| formula | symmetry | functional | result |
|---|---|---|---|
| Sr3Sn3Zn | C2/m | ML-r²SCAN | 700–1350 nm absorption cross section per volume of a sphere in water in the small-particle limit 4.1 μm²/μm³ |
| Au2ThP2 | P21/m | ML-r²SCAN | cohesion energy 4.7 eV/atom |